Machine-learning estimates, not calculations

compound	symmetry	case	functional	remark	result
cubic MgO	Fm$\bar{3}$m	Lu-on-Mg substitution neighboring a Nb-on-Mg substitution	estimated HSE06	shallow levels aren't counted	donor level (1+/0) above E$_v$ 6.04 eV
θ-Al$_2$O$_3$	C2/m	Ba-on-Al substitution neighboring a vacancy on the Al sublattice	ML-predicted HSE06	shallow levels aren't counted	double donor level (2+/1+) above E$_v$ 0.4 eV
tetragonal HfSiO$_4$	I4$_1$/amd	B-on-Hf substitution neighboring a P-on-O substitution	surrogate HSE06	shallow levels aren't counted	transition level (4+/2+) above E$_v$ 2.01 eV
4H-SiC	P6$_3$mc	Sc-on-C substitution neighboring the H interstitial	ML-predicted HSE06	shallow levels aren't counted	donor level (1+/0) above E$_v$ 1.12 eV
alpha-quartz SiO$_2$	-	Re-on-Si substitution neighboring a S-on-O substitution	ML-HSE06	shallow levels aren't counted	triple donor level (3+/2+) above E$_v$ 0.62 eV
wurtzite GaN	-	Hf-on-Ga substitution neighboring the vanadium interstitial	ML-predicted HSE06	shallow levels aren't counted	double donor level (2+/1+) above E$_v$ 2.29 eV
monoclinic ordered Hf$_{0.5}$Zr$_{0.5}$O$_2$	Pc	Sc-on-Zr substitution neighboring a W-on-Hf substitution, an ordered alloy	ML-estimated HSE06	shallow levels aren't counted	transition level (4-/5-) above E$_v$ 5.44 eV
zinc-blende GaAs	F$\bar{4}$3m	As on the Ga site neighboring a Ti-on-Ga substitution	surrogate HSE06	shallow levels aren't counted	triple donor level (3+/2+) above E$_v$ 0.06 eV
monoclinic ZrO$_2$	-	Be-on-Zr substitution neighboring a native O interstitial	surrogate HSE06	shallow levels aren't counted	donor level (1+/0) above E$_v$ 1.09 eV
diamond cubic Si	Fd-3m	interstitial Si next to interstitial vanadium (V, which isn't a vacancy)	surrogate HSE06	shallow levels aren't counted	donor level (1+/0) above E$_v$ 0.78 eV
cubic Sc2O3	Ia-3	B on Sc's site next to P on Sc's site	ML-estimated HSE06	shallow levels aren't counted	triple donor level (3+/2+) above E$_v$ 0.39 eV
wurtzite ZnO	-	In-on-Zn substitution neighboring the F interstitial	ML-predicted HSE06	shallow levels aren't counted	donor level (1+/0) above E$_v$ 0.02 eV
monoclinic InGaZnO$_4$	P2/m	Mg-on-Zn substitution neighboring a Mn-on-In substitution, an ordered alloy	ML-estimated HSE06	shallow levels aren't counted	double donor level (2+/1+) above E$_v$ 0.23 eV
beta-Si$_3$N$_4$	-	C-on-N substitution neighboring a C-on-Si substitution	ML-predicted HSE06	shallow levels aren't counted	transition level (1-/3-) above E$_v$ 4.92 eV
wurtzite AlN	P6$_3$mc	vacancy on the Al sublattice neighboring the Na interstitial	surrogate HSE06	shallow levels aren't counted	donor level (1+/0) above E$_v$ 1.07 eV
m-HfO$_2$	-	Sr-on-Hf substitution neighboring the Ni interstitial	ML-predicted HSE06	shallow levels aren't counted	donor level (1+/0) above E$_v$ 1.46 eV